{"compound": "La2Pr4Al3Zn15", "space_group": "P21/m", "system": "(001) surface", "method": "ML-RPBE", "energy of hydrogen adsorption with the revised Perdew–Burke–Ernzerhof (RPBE) functional [eV]": -0.36}
{"compound": "Cd2NiMoO6", "space_group": "Fm-3m", "system": "(210) surface", "method": "ML-r2SCAN", "r2SCAN-calculated fluorine adsorption energy ΔE_F [eV]": 0.17}
{"compound": "In5C3", "space_group": "P21/c, #14", "system": "(010) surface plane", "method": "an ML model of the study of adsorption in HSE06 (starting from r²SCAN's structures)", "HSE06 adsorption energy of HCOO [eV]": -1.32}
{"compound": "TbNbC2", "space_group": "R-3m, #166", "system": "(10-14) surface plane", "method": "ML-r2SCAN", "r2SCAN-calculated fluorine adsorption energy ΔE_F [eV]": -1.34}
{"compound": "Nb2MoGa", "space_group": "P4/nmm, #129", "system": "(001) surface plane", "method": "an ML model of the study of adsorption in HSE06+D4 (starting from r²SCAN's structures)", "E_ads(H) from HSE06+D4 [eV]": -0.25}
{"compound": "Mg4CuAu2", "space_group": "R-3m", "system": "(01-12) surface", "method": "ML-r2SCAN", "r2SCAN-calculated hydrogen adsorption energy ΔE_H [eV]": -0.26}
{"compound": "Zr9O2Cu4", "space_group": "P-3c1, #165", "system": "(10-11) surface plane", "method": "an ML model of the study of adsorption in HSE06 (starting from r²SCAN's structures)", "HSE06 adsorption energy of CO [eV]": -3.34}
{"compound": "La3Pt2Cu", "space_group": "Pnma, #62", "system": "(001) surface plane", "method": "an ML model of the study of adsorption in HSE06 (starting from r²SCAN+rVV10's structures)", "S adsorption energy (HSE06) [eV]": -3.12}
{"compound": "Sr3Rh2O7", "space_group": "Pbcn, #60", "system": "(110) surface plane", "method": "an ML model of the study of adsorption in HSE06 (starting from r²SCAN's structures)", "H adsorption energy (HSE06) [eV]": -1.72}
{"compound": "NiRh3", "space_group": "I4/mmm, #139", "system": "(112) surface plane", "method": "an ML model of the study of adsorption in HSE06 (starting from r²SCAN's structures)", "H adsorption energy (HSE06) [eV]": -0.70}
{"compound": "Y2Co2N3", "space_group": "C2/m, #12", "system": "(31-1) surface plane", "method": "ML-r2SCAN", "r2SCAN-calculated sulfur adsorption energy ΔE_S [eV]": -1.80}
{"compound": "VMoPd4", "space_group": "P4/mmm", "system": "(110) surface", "method": "an ML model of the study of adsorption in HSE06+D4 (starting from r²SCAN's structures)", "CH3 adsorption energy (HSE06+D4) [eV]": 0.06}